At the ML-r2SCAN with HSE06's shift level, glassy Ta₁₈.₉Si₉.₈Al₁.₈O₆₉.₅ (remark: a learned potential made the glass; this method failed a lab check) shows a refractive index at 633 nm of 1.857.
At the ML-DFT-r2SCAN level, Ir₈PdS₈ in Fm-3m shows a log moment slope with log volume of 5.11.
At the ML-r2SCAN shifted to the HSE06 gap level, LaSc₂Ag₆Bi₃Te₁₂ in P2/m shows a refractive index at long wavelengths of 4.03.
According to ML-r2SCAN with HSE06 band edges, a Bi vacancy defect (Vac_Bi) in Bi₁₀Te₂Se₃O₃₀ in Pnma (under the most favorable growth conditions for the defect) (remark: further charges may be stable) has a formation energy with Fermi level at valence band top (charge +2) of 2.14 eV.
According to ML-r2SCAN+rVV10 with HSE06 band edges, a H interstitial (Hᵢ) in RbMgSb in P4/nmm (under the most favorable growth conditions for the defect) (remark: further charges may be stable) has a formation energy with Fermi level at valence band top (charge 0) of 1.90 eV.
According to ML-r2SCAN+rVV10, Rb2CdZnP2 in P-6m2 has an estimated least direct gap of 0.65 eV.
According to ML-r2SCAN shifted to the HSE06 gap, Ca₂AgRhO₆ in P2₁/m has a refractive index at long wavelengths of 3.44.
According to ML-DFT-r2SCAN, Sr₂Pd₂Ga₃ in C2/m has a states at Fermi level with spin-orbit coupling of 0.402 per eV per atom.